Output of a DFT surrogate for materials that may not exist (not calculations)

[ML-r²SCAN+rVV10] Na4NiH5 (P1): estimated VBM–CBM gap = 0.45 eV
[ML-r²SCAN] Y₃Zr₂Sn₂Sb(100) surface (No. 63): E_surf = 1.21 J m-2